ML-RPBE gives a (001) slab of Ag5CuGa2Pd8 in C2/m, #12 an OOH adsorption energy using the revised PBE functional of Hammer, Hansen and Nørskov of 4.1 eV. an ML model of the study of adsorption in HSE06 (starting from r²SCAN's structures) predicts that a (10-11) slab of Pt3Te4 in R-3m, #166 has a HSE06 adsorption energy of CO of -0.7 eV.